compound & symmetry & case & functional & result \\
\hline
tetragonal Mg₁₀CoCu₈Ru & P4/mmm, #123 & - & ML-DFT-r2SCAN & transport spin polarization 27 % \\
cubic Ba₄B₆O₁₃ & I-43m, #217 & - & ML-DFT-HSE06 & birefringence magnitude 0.004 \\
hexagonal InRhO₃ & P6₃/mmc, #194 & - & ML-DFT-r2SCAN & binding energy of the electron polaron 37 meV \\
orthorhombic Ba₂YSr₂CoO₇ & Pmmm, #47 & - & ML-r2SCAN+U & shear wave velocity 3.11 km s⁻¹ \\
trigonal HgCdS₂ & P3m1, #156 & - & ML-r2SCAN+rVV10 and r2SCAN & electron polaron mass 0.083 m0 \\
orthorhombic MnRh₃Zn₄ & Pmmm, #47 & - & ML-DFT-r2SCAN & resistivity × MFP, worst axis 25.3 ×10⁻¹⁶ Ω m² \\
SrTiO₃ (100) [Pm-3m] with a Co₂MnSi (111) [Fm-3m] overlayer & - & - & ML-r2SCAN+rVV10 & shortest interatomic distance across the interface 1.84 Å \\
orthorhombic GaInP₂S₈ & P222, #16 & - & ML-r2SCAN+rVV10 shifted to the HSE06 gap & double refraction at long wavelengths 0.098 \\
orthorhombic Hf₉Si₅Ni₉I₃ & Ibam, #72 & - & ML-DFT-r2SCAN & minimum plasma frequency 0.71 eV \\
SrAsSbOSe2 & P21/m & at 300 K & ML-DFT-r2SCAN & thermal-conductivity-weighted median phonon group velocity 1.61 km s⁻¹ \\
rhombohedral Y₂Sn₃Zn & R-3m, #166 & - & ML-DFT-r2SCAN & λ × ρ0 28.3 ×10⁻¹⁶ Ω m² \\
Ag2SrGeSe4 & P-3 & - & ML-DFT-r2SCAN & predicted volume deformation potential of the minimum direct band gap -0.18 eV \\